Every entry in this file is a machine-learned estimate of what the listed functional would return, not a calculated or measured result. Some random noise has been added.

If you need the work of separation (relaxed separated slabs minus the joined interface, per unit area, with the impurity on its preferred side) for an interface holding 2.8 H atoms per square nanometre between Al (111) and SrF$_{2}$ (110) (remark: not checked against measurements), surrogate r²SCAN gives 0.4 J/m^2.
Surrogate r²SCAN relaxed separation energy per unit area for the Na (110)/BaO (001) interface with 11.5 C atoms per square nanometre (remark: not checked against measurements): 0.1 J/m^2.
We consider In (101) in contact with B-terminated MgB$_{2}$ (0001) across an interface containing 9.5e14 Cr atoms per square centimetre (remark: this method has passed no lab check, and failed one on pairs that react), for which the surrogate r2SCAN+rVV10 relaxed work of separation (cost per unit area of detaching the film, with the impurity on the more favourable face) is 2.7 J/m^2.
In the case of Sn (100) on WSi$_{2}$ (001) with 2.9 atoms of Mn per square nanometre between them (remark: this method has passed no lab check, and failed one on pairs that react), the relaxed work of separation (impurity left on the energetically preferred surface) from surrogate r2SCAN+rVV10 is 2.3 J/m^2.
The surrogate r2SCAN+rVV10 data give the interfacial work of separation for the Ag (111)/Ru-terminated RuSi (111) junction incorporating C at 1.7 atoms per nm² (remark: this method has passed no lab check, and failed one on pairs that react) as 2.5 J/m^2.
System: a film of Au (001) on MgGa$_{2}$O$_{4}$ (001) with Mg at a dose of 4.3e14 cm^-2 at the interface (remark: not checked against measurements); functional: surrogate r²SCAN; relaxed work of adhesion: 1.3 J/m^2.
In this work, the relaxed work of separation (impurity left on the energetically preferred surface) for B-terminated ScB$_{2}$ (0001) coated with Sn (100), with S at 12.6 atoms per nm² at the boundary (remark: not checked against measurements) at the surrogate r²SCAN level is about 0.4 J/m^2.
Property: work of separation (relaxed, with the impurity staying on whichever surface gives the lower energy); system: the interface between RuAl (110) and MgAl$_{2}$O$_{4}$ (001) containing F impurities at 3.1e14 cm⁻² (remark: this method failed a lab check: a work of adhesion's change between two substrates); surrogate r2SCAN+rVV10 value: about 0.8 J/m^2.
The surrogate r²SCAN functional places the relaxed separation work for Cr (110) bonded to PbWO$_{4}$ (101) with 4.7 atoms/nm² of F in between (remark: not checked against measurements) at about 0.5 J/m^2.
For the Ru (0001)/C-terminated W$_{2}$C (110) boundary decorated with C at 1/2 monolayer coverage (remark: not checked against measurements), the relaxed separation work at the surrogate r²SCAN level of theory is 3.06 J/m^2.
Q: What is the surrogate r²SCAN work of separation (relaxed separated slabs minus the joined interface, per unit area, with the impurity on its preferred side) for Nb (110) bonded to MoO$_{2}$ (010) with Ti at an areal density of 6.8 nm^-2 in between (remark: not checked against measurements)? A: 2.3 J/m^2.
In surrogate r²SCAN, the relaxed work of separation (cost per unit area of detaching the film, with the impurity on the more favourable face) associated with the Pd (001)/Pd-terminated PdCoO$_{2}$ (0001) interface with 4.9e14 Cl atoms per square centimetre (remark: not checked against measurements) is about 0.8 J/m^2.
Based on surrogate r²SCAN, the interfacial work of separation (both surfaces relaxed, impurity retained by the one that binds it more strongly) for Ga (010) on rutile-type TiO$_{2}$ (110) with an amount of Al equivalent to 1.33 ML trapped beneath the film (remark: not checked against measurements) is estimated at about 1.3 J/m^2.
For the Rh (001)-on-polar orthorhombic hafnia-type ZrO$_{2}$ (100) interface carrying S impurities at 4.9e14 cm⁻² (remark: this method failed a lab check: a work of adhesion's change between two substrates), the surrogate r2SCAN+rVV10 work of separation (relaxed, with the impurity staying on whichever surface gives the lower energy) is 0.2 J/m^2.
At the surrogate r²SCAN level, the work of separation (relaxed, with the impurity staying on whichever surface gives the lower energy) for Cu (111) on ZrN (110) with Cl impurities at 3.4e14 cm⁻² where the two meet (remark: not checked against measurements) is about 0.1 J/m^2.
The work of separation (relaxed, with the impurity staying on whichever surface gives the lower energy) obtained with surrogate r²SCAN for the Rh (111)-on-Li$_{3}$PO$_{4}$ (110) interface carrying B at 2.6 atoms per nm² (remark: not checked against measurements) is about 0.6 J/m^2.
Our surrogate r²SCAN estimate of the relaxed work of separation (impurity left on the energetically preferred surface) for the V (110)-on-PbF$_{2}$ (111) interface carrying a sheet density of 8.9e14 H atoms per cm² (remark: not checked against measurements) is 0.8 J/m^2.
Note that the surrogate r²SCAN work of separation for a layer of RuAl (110) on a substrate of YF$_{3}$ (001) with 12.6 atoms/nm² of O sandwiched between them (remark: not checked against measurements) is 1.08 J/m^2.
